Machine-learning estimates, not calculations

## film of kagome CoSn(0001) on cubic LuMg(100)
ML-estimated r2SCAN+rVV10 results
work of separation: 3.5 J/m²

## AgMg(110) on K-ended KMgF3(001) (cubic perovskite structure)
ML-estimated r2SCAN+rVV10 results
remark: this method failed a lab check: a work of adhesion's change between two substrates
work of separation: 0.3 J/m²